# ML estimates for possibly hypothetical materials

[ML-r²SCAN on a learned potential's paths] Ga₃Ge₄ (space group Cmcm, orthorhombic), germanium hopping between interstitial positions, path: the easiest: diffusion barrier = 0.30 eV
[an ML model of a dielectric-dependent hybrid+SOC] KNbO₃/Sr₀.₅Pb₀.₅ZrO₃ heterojunction, coherently strained to (001)-oriented PbHfO₃ (remark: this method failed a lab check): valence-band edge of KNbO₃ above that of Sr₀.₅Pb₀.₅ZrO₃ = -0.54 eV
[ML-r²SCAN] Mg5Y4Rh4 (space group I4/m): plasma frequency = 3.10 eV
[ML-r²SCAN+rVV10] HgCa₃Te₄ (space group P-43m, cubic), Ca/Hg site exchange, charge: 0: energy cost of swapping two nearby atoms = 0.58 eV